Compound  Symmetry  Method  Ionization energy [eV]
BeCdHgTe3 (100) surface  C222_1, No. 20  ML-r2SCAN+rVV10  5.42